Please note that all values here are machine-learned estimates of the indicated method's results, not actual calculations or measurements. Some random noise has been added.

The segregation energy per atom (most stable interface position minus a position inside the semiconductor) that ML-r²SCAN assigns to the Nb (bcc)/SiGe(110) heterointerface hosting arsenic substituting for Si (remark: an idealized interface) is -1.1 eV.
For a system consisting of a vacancy whose nearest neighbours include three B in α-Ge (remark: all defects neutral), the ML-HSE06 cumulative binding energy is 0.17 eV.
If you need the binding energy of the complex for neutral pair from neutral constituents (energy released on pairing) for the O-As pair (O_i–As_O) in quartz (silicon(IV) oxide) (P3221), ML-HSE06 gives 3.4 eV.
Density functional theory with ML-HSE06 puts the E$_{b}$ for neutral pair from neutral constituents (positive means attraction) for Be on Al's site next to interstitial Ti in wurtzite AlN (P63mc) at 6.8 eV.
Using ML-HSE06, we find that the trap binding energy (last interstitial only, all species neutral, positive if trapped) for nickel at an interstitial site added to the vacancy-dopant cluster SiV in germanium is 3.8 eV.
Using ML-r²SCAN, we find that the segregation energy (final minus initial energy as the dopant leaves the semiconductor interior for the best interface site) for the tantalum interstitial at an interface site in the amorphous Al2Mg2O5/Si(001) stack (remark: an idealized interface; a learned potential made the glass) is -0.7 eV.
For the interfacial segregation energy (energy at the preferred interface site, taking the semiconductor interior as zero) of arsenic at a site normally held by Si at an interface site in the Cd/Si(001) stack (remark: an idealized interface), ML-r²SCAN yields -0.97 eV.
Checked the ML-r²SCAN segregation energy per atom (most stable interface position minus a position inside the semiconductor) for the WC/Si(001) interface with the palladium interstitial (remark: an idealized interface) and got -1.53 eV.
Result for Nb(110) on GaN(10-10) with carbon at an areal density of 8.4 nm^-2 where the two meet (remark: not checked against measurements), ML-r²SCAN level, work of separation: 1.8 J m⁻².
In the case of a layer of Cu3Au(111) on a substrate of AlF3(10-10) with a sheet density of 8.3e14 sulfur atoms per cm² sandwiched between them (remark: this method failed a lab check: a work of adhesion's change between two substrates), the relaxed separation work from ML-r2SCAN+rVV10 is 0.34 J m⁻².
In this work, the impurity-modified work of separation for Au(111) bonded to Ti-terminated Ti2SC(0001) with 8.1e14 atoms/cm² of carbon in between (remark: this method has passed no lab check, and failed one on pairs that react) at the ML-r2SCAN+rVV10 level is 1.3 J m⁻².
Q: What is the ML-r²SCAN solute segregation energy (energy with the dopant at its preferred interface site less that with it in the semiconductor) for tantalum at an interstitial site located at the Si(110)/PtGe2 (CaCl2 type) boundary (remark: an idealized interface)? A: about -1.7 eV.
